ML estimates (not first-principles results).

crystal	symmetry	system	functional	remark	result
ordered Mg0.4Cd0.6Te0.6S0.4	F-43m	-	ML-QSGW	-	estimated E_gap 2.62 eV
RbLiCu2Se3	P42/mmc	-	ML-r²SCAN	-	enthalpy of formation -0.71 eV per atom
Zn3(AlO3)(PO4)	Cm	at 300 K	ML-r²SCAN	-	kL (no isotope scattering) 2.08 W m-1 K-1
amorphous Y46Si43La11 oxide	-	-	ML-r2SCAN+rVV10	a learned potential made the glass	density 4.31 g/cm^3
Ba4InBiAs2	P3m1	-	ML-r2SCAN+rVV10	-	average linear thermal expansivity at T = 300 K 13.2 10⁻⁶/K
TaPtB2	Pnma	(100) surface	ML-r²SCAN	-	surface energy 2.41 J m⁻²
In0.5Ga0.5As/Hg0.375Zn0.125Cd0.5S0.5Se0.5 on InP(001)	-	-	ML-HSE06+SOC	this method failed a lab check	VBO (In0.5Ga0.5As − Hg0.375Zn0.125Cd0.5S0.5Se0.5) 0.69 eV
Ca2Co(BO3)2	C2/m	-	ML-r2SCAN+U	-	electron band mass 25.9 mₑ